These calculated values have been blurred a little, so none is exact

| Formula | Symmetry | System | Functional | Remark | Result |
|---|---|---|---|---|---|
| Ga2O3 | - | N_O with a neighbouring V_O, q = +1, β-phase | approximate HSE06 | - | migration barrier (along [0 1 0]) 2.67 eV |
| α-Al2O3 | - | complex of Cl on the O site and an extra, interstitial O atom | approximate HSE06 | Cl_O–O_i(+5) can rearrange into a lower defect; Cl_O–O_i(+5) has rearranged away from the named sites; Cl_O–O_i(+5) may not be converged | +5/+2 thermodynamic level (from VBM) -0.23 eV |
| 4H-SiC | - | substitutional B on the C site directly beside Cl at a site normally held by C | approximate HSE06 | - | thermodynamic charge transition level (-1/-2) from the valence band 2.24 eV |
| rhombohedral LaAlO3 | - | N on O's site next to a vacancy of La | approximate HSE06 | - | binding energy when E_F lies at mid-gap -0.3 eV |
| diamond (C) | - | Al_C-O_C complex | approximate HSE06 | - | complex binding energy for total charge -1 3.61 eV |
| quartz (SiO2) | P3221 | complex of Al substituting for Si and a Na_i interstitial | approximate HSE06 | - | pair binding energy for a Fermi level at the valence band's top 0.18 eV |
| HfSiO4 | I41/amd | P on Si's site next to Si on Hf's site | approximate HSE06 | P_Si–Si_Hf(-5) can rearrange into a lower defect; P_Si–Si_Hf(-5) may not be converged; some electrons of P_Si(-3) may be the host's own | binding energy (positive if they attract) (P_Si(-3) + Si_Hf(-2) → P_Si–Si_Hf(-5)) 1.2 eV |
| germanium | - | interstitially diffusing Zn [0] | approximate HSE06 | At the lowest form or the saddle a carrier is only weakly bound, and spreads over much of the supercell | migration energy (in all three dimensions) 0.73 eV |